# ML estimates for possibly hypothetical materials (not calculations)

Within ML-r²SCAN with HSE06 band edges, AlGaSb2(110) contacted by Ti2N (remark: this method failed a lab check) is found to have a barrier height Φ_Bn of 0.41 eV.
F-43m CuBr(110) on P4/nmm Bi2OS2(001) was studied in ML-r²SCAN+rVV10 with HSE06 band edges, where its VBM of CuBr relative to Bi2OS2 equals 0.39 eV.
Within ML-r2SCAN, Mg15BAsS15 (space group #160) is found to have an effective mass of holes of 2.68 m₀.
Cs2MgS3 (space group #2) was studied in ML-r²SCAN and r²SCAN+rVV10, where its static dielectric constant equals 6.7.
the Re(10-10)/ML Bi2Te3 contact was studied in ML-r²SCAN+rVV10 with HSE06 band edges (remark: this method failed a lab check), where its barrier height Φ_Bn equals -0.54 eV.
Within ML-HSE06 with spin-orbit coupling where it matters, averaged at 300 K, over all directions, Sn4Ge4SeS7 (space group #5) is found to have an average hole effective mass (HSE06) of 0.37 m₀.
The (110) surface of Cs6InGaAs4 (space group I-4) was studied in ML-r²SCAN+rVV10, where its surface energy equals 0.28 J m⁻².
Within an ML model of the study of a defect (r²SCAN+rVV10, against HSE06's band edges), the point defect Zn_{In} in Ba4In2Te2Se5 (space group #127) (remark: further charges may be stable) is found to have a defect formation energy at mid-gap under the most favorable growth conditions of -0.08 eV.
MgEr on Ge(111) was studied in ML-r2SCAN, where its interfacial energy σ equals -1.59 J m⁻².
Within ML-r²SCAN+rVV10 with HSE06 band edges, a Pb(111) coating on Na2O(111) is found to have a barrier height Φ_Bn of 1.93 eV.
ZnZrTe2 (space group Amm2) was studied in ML-r2SCAN, where its E_form equals -0.71 eV/atom.
Within ML-r2SCAN, Ca8Ge15MoO40 (space group #6) is found to have an incompressibility of 168 GPa.
LaNi2Ge (space group #194) was studied in ML-r2SCAN, where its ω_p equals 4.73 eV.
Within ML-r²SCAN with HSE06 band edges, the point defect Y_{Ca} in CaMg(GeO3)2 (space group #148) (remark: further charges may be stable) is found to have a trap level E_t − E_v (+1/0) of 5.48 eV.
Within ML-r2SCAN, Pd3Zn4 (space group #164) is found to have an E_form of -0.48 eV/atom.
K3Rb4Ba2Ga3Bi6 (space group #134) was studied in ML-r²SCAN+rVV10, where its E_form equals -0.59 eV/atom.